These calculated values have been blurred a little, so none is exact

With approximate DFT-HSE06, we obtain for the Te-vacancy pair (TeP–VP) in gallium monophosphide (remark: Te_P–v_P can rearrange into a lower defect; v_P can rearrange into a lower defect) a binding energy (positive if they attract) (between neutral defects) of 1.85 eV.

With approximate DFT-HSE06, we obtain for the B-C pair (BSi–CSi) in β-trisilicon tetranitride (remark: some electrons of B_Si–C_Si(-4) may be the host's own; B_Si–C_Si(-4) may not be converged) a transition level above valence band (-3/-4) of 5.2 eV.

Calculations on the C-Fe pair (CO–FeGa) in monoclinic gallia with approximate DFT-HSE06 yield a transition level above valence band (-1/-2) of 3.86 eV.

Calculations on the As-P pair (AsSi–PC) in 4H-carborundum with approximate DFT-HSE06 (remark: As_Si–P_C(+2) can rearrange into a lower defect) yield a binding energy (positive if they attract) (Fermi level at mid-gap) of -0.6 eV.

Calculations on As on Si's site next to C on Si's site in α-quartz SiO2 (P3221) with approximate DFT-HSE06 (remark: the host may rearrange around As_Si–C_Si(-1)) yield a transition level above valence band (+1/-1) of 4.27 eV.

Calculations on Sb migration by the interstitial mechanism in GeO2 (P42/mnm) (rutile, charge +3) with approximate DFT-r2SCAN yield a migration barrier (in all three dimensions) of 2.61 eV.

With approximate DFT-HSE06, we obtain for the Be-vacancy pair (BeAl–VN) in aluminium nitride a transition level above valence band (+1/0) of 1.22 eV.

Calculations on the Na-Zn pair (Na$_\text{Zn}$–Zn$_\text{i}$) in zinc monoxide with approximate DFT-HSE06 (remark: Na_Zn–Zn_i(+1) has rearranged away from the named sites; a level of Na_Zn may be missing) yield a binding energy (positive if they attract) (Fermi level at the conduction band's bottom) of 2.15 eV.

With approximate DFT-HSE06, we obtain for the S-H pair (S$_\text{As}$–H$_\text{i}$) in CuAu-I ordered InGaAs$_{2}$ (P-4m2, #115) (an ordered alloy) a binding energy (positive if they attract) (Fermi level at the conduction band's bottom) of 0.53 eV.

With approximate DFT-HSE06, we obtain for the Al-Ge pair (AlY–GeY) in cubic yttrium(III) oxide (remark: the host may rearrange around Al_Y–Ge_Y(+3)) a binding energy (positive if they attract) (Al_Y(+2) + Ge_Y(+1) → Al_Y–Ge_Y(+3)) of 0.18 eV.

Calculations on diffusion of the In$_\text{Ni}$-Vac$_\text{Ni}$ complex in nickel with approximate DFT-r2SCAN yield a migration barrier (in all three dimensions) of 1.38 eV.

Calculations on interstitial O (O$_\text{i}$) diffusion in bulk 2H-molybdenum(IV) sulfide (P6$_{3}$/mmc, #194) (neutral) with approximate DFT-HSE06 yield a migration barrier (within the (0 0 1) plane) of 2.24 eV.

Calculations on F on O's site next to O on N's site in Si2N2O (Cmc21) with approximate DFT-HSE06 yield a transition level above valence band (+2/0) of 2.37 eV.

Calculations on the Ta-Y pair (TaZr–YZr) in m-zirconium oxide with approximate DFT-HSE06 yield a binding energy (positive if they attract) (between neutral defects) of 3.92 eV.

Calculations on Hf on Al's site next to interstitial O in α-Al2O3 (R-3c) with approximate DFT-HSE06 yield a binding energy (positive if they attract) (Hf_Al(+1) + O_i(+1) → Hf_Al–O_i(+2)) of -0.03 eV.

With approximate DFT-HSE06, we obtain for the Ga-Ga pair (GaHf–GaHf) in hafnium zirconate (Pc, #7) (an ordered alloy) (remark: some electrons of Ga_Hf–Ga_Hf(-4) may be the host's own; some electrons of Ga_Hf(-3) may be the host's own; the host may rearrange around Ga_Hf(-3)) a binding energy (positive if they attract) (Ga_Hf(-3) + Ga_Hf(-1) → Ga_Hf–Ga_Hf(-4)) of 0.28 eV.